Surrogate-model predictions

Calculations on TiAl3(001) grown on CoB(110) with ML-predicted r2SCAN+rVV10 yield a work of separation of 4.34 J/m².
With ML-predicted r2SCAN+rVV10, we obtain for Pm-3m ZrRh3(110) on Fd-3m MgAl2O4(100) (remark: this method failed a lab check: work of separation) a work of separation of 2.7 J/m².
With ML-predicted r2SCAN+rVV10, we obtain for ZnSe(110) grown on rhombohedral CuAlO2(01-12) a work of separation of 0.4 J/m².
With ML-predicted r2SCAN+rVV10, we obtain for P2/c InTaO4(010) on R-3c Fe2O3(10-11) a work of separation of 1.52 J/m².